# Approximate values from a learned model for materials that may not exist

[ML-r2SCAN] Sr3Ag2Sn (space group Cmmm): R(650 nm) = 56.4 %
[ML-r2SCAN+rVV10] CaYIn2S4 (space group P2/m): shear wave velocity = 2.61 km s⁻¹
[ML-r2SCAN] SrAs2O6 (space group P-31m): average longitudinal optical (LO) phonon energy = 62.4 meV
[ML-r2SCAN] Fe2SbPt9 (space group P4/mmm): imaginary part of the dielectric constant at a wavelength of 633 nm = 39.8
[ML-r2SCAN] V5Mo4Cr (space group P4/mmm): atomization energy per atom = 5.03 eV per atom
[ML-r2SCAN+rVV10] Rh(111) on OsO2(110) (rutile structure) (remark: this method failed a lab check): contact angle = 96 deg
[ML-r2SCAN+rVV10] SrGeSe3 (space group Pnma): phonon free energy Fph(1000 K) = -457 meV atom⁻¹
[ML-r2SCAN] Pt2Ga2Bi (space group I4/mmm): bandwidth of hyperbolic dispersion = 0.000 eV